Crystal, Space group, Method, Mean sound speed [km s⁻¹]
CaAl2Si2, I4/mmm, ML-r2SCAN, 3.73